La₃Pt₄Zn₄ [Immm, no. 71] was studied in ML-r2SCAN, where its room-temperature resistivity equals 50 uOhm cm.
a-Si₃₁.₄B₂.₄O₆₆.₃ was studied in ML-r2SCAN with HSE06's shift (remark: a learned potential made the glass; this method failed a lab check), where its estimated Tauc gap equals 8.2 eV.
Within an ML model of a learned potential, a-Si₂₅.₈Mg₁₄.₅O₄₇.₂N₁₂.₅ is found to have a density ρ of 2.7 g cm⁻³.
Within ML-HSE06 + spin-orbit coupling, the junction between AlAs₁₋ₓSbₓ (x = 0.5) and InₓGa₁₋ₓP (x = 0.9375), coherently strained to (001)-oriented Zn₀.₆₂₅Cd₀.₃₇₅Se (remark: this method failed a lab check) is found to have a CBO (In₀.₉₃₇₅Ga₀.₀₆₂₅P relative to AlAs₀.₅Sb₀.₅) of -0.5 eV.
Within ML-r2SCAN+rVV10, Cd₂Sn₂As₃P [Imm2, no. 44] (remark: without LO-TO splitting) is found to have a highest-frequency Γ mode without LO–TO splitting of 317 cm⁻¹.
KB₅O₇(OH)₂ [P2₁/c, no. 14] was studied in ML-r2SCAN, where its estimated band-gap energy equals 6.5 eV.
Within ML-r2SCAN, Ca3Ni4P4 [Immm] is found to have an estimated band-gap energy of 0.0 eV.
Within ML-r2SCAN, Mo on CdTe(001) is found to have a γ_int of 1.5 J m-2.
Within ML-r2SCAN, a (210) slab of ZrRhIr [Pnma, no. 62] is found to have a work function Φ of 4.4 eV.
Within ML-r2SCAN+rVV10 with HSE06 band edges, cubic ZrN(100)/cubic BaO(100) (remark: this method failed a lab check) is found to have a Schottky barrier Φn of -0.2 eV.
Li migration by the interstitial mechanism in Li2WS4 [I-42m] (charge: 2, path: the easiest) was studied in ML-HSE06 on a learned potential's paths, where its activation energy for migration equals 0.4 eV.
K₂Ba₂CuPd₂ [Cm, no. 8] was studied in ML-HSE06, where its estimated band-gap energy equals 0.0 eV.
Within ML-RPBE, a (105) slab of Ba₃Ga₄Al₄ [Immm, no. 71] is found to have a ΔE_H (RPBE) of -0.3 eV.
a-Al₁₈.₆Y₁₂.₆Si₉.₃O₄₇.₆N₁₁.₉ was studied in an ML model of a learned potential, where its density ρ equals 3.7 g cm⁻³.
the junction between CdSe₁₋ₓTeₓ (x = 0.6875) and ZnTe, coherently strained to (110)-oriented CdSe₀.₆₈₇₅Te₀.₃₁₂₅ was studied in ML-HSE06 + spin-orbit coupling (remark: this method failed a lab check), where its VBO (CdSe₀.₃₁₂₅Te₀.₆₈₇₅ relative to ZnTe) equals -0.1 eV.
InZr₃S₆ [P-3m1, no. 164] was studied in ML-r2SCAN, where its room-temperature resistivity equals 137 uOhm cm.
YFeNi4 [P-6m2] was studied in ML-r2SCAN, where its room-temperature resistivity equals 16 uOhm cm.
Se on Br's site in NdMoO4Br [P-1] was studied in ML-r2SCAN with HSE06 band edges (remark: further charges may be stable; 4f levels left out), where its (0/+) charge transition level above the VBM equals 1.5 eV.
amorphous Sc14Ga5S39Sb42 was studied in ML-r2SCAN+D3 (remark: a learned potential made the glass), where its formation energy per atom (ΔEf) equals -0.5 eV atom⁻¹.
a-Sr₂₁.₅Hf₁₉O₅₉.₅ was studied in ML-r2SCAN+rVV10 (remark: a learned potential made the glass), where its density ρ equals 6.6 g cm⁻³.
The (001) surface of TiSb [P21/m] was studied in ML-RPBE, where its RPBE-calculated adsorption energy E_ads for CO equals -1.5 eV.
Within ML-r2SCAN, a (150) slab of Zr₃SiC [Cmcm, no. 63] is found to have a surface energy γ of 2.0 J m-2.
Within ML-PBEsol+U, AcLaMo₂O₇ [P-1, no. 2] is found to have a static relative permittivity of 27.
amorphous cobalt-tantalum-boron alloy (69 at.% Co, 12 at.% Ta and 19 at.% B) was studied in ML-r2SCAN (remark: a learned potential made the glass; the modulus is about 15% above a fully relaxed glass's), where its modulus of elasticity equals 188 GPa.
Within ML-r2SCAN+rVV10, YAsSe₃ [R3m, no. 160] is found to have an isotropic average of the lattice thermal conductivity tensor at 300 K without isotopic disorder (phonon Boltzmann equation, r2SCAN meta-GGA) of 1.9 W/(m K).
Within ML-HSE06 + spin-orbit coupling, the junction between GaAs₁₋ₓPₓ (x = 0.3125) and HgₓMg₁₋ₓS (x = 0.0625), coherently strained to (001)-oriented GaAs (remark: this method failed a lab check) is found to have a CBO (Hg₀.₀₆₂₅Mg₀.₉₃₇₅S relative to GaAs₀.₆₈₇₅P₀.₃₁₂₅) of 0.0 eV.
The (100) surface of Hf2NiP5 [Pnma] was studied in ML-r2SCAN, where its work function Φ equals 4.7 eV.
Within ML-r2SCAN+rVV10, a film of tetragonal CoPt(001) on cubic C(100) (remark: this method failed a lab check) is found to have a work of separation of 5.0 J m-2.
Within ML-r2SCAN+rVV10, PbSb15Mg8Te32 [Cm] is found to have a B0 of 31 GPa.
a-In₁₉.₉Zn₁₁.₉Ga₁₀.₆O₅₇.₆ was studied in ML-r2SCAN+rVV10 (remark: a learned potential made the glass), where its modulus of elasticity equals 105 GPa.
ZrBeBi [P-3m1, no. 164] was studied in ML-r2SCAN, where its unscreened plasma frequency equals 3.1 eV.
A (110) slab of Sr₂PtO₄ [P4₂/mbc, no. 135] was studied in ML-r2SCAN, where its ionisation energy equals 2.8 eV.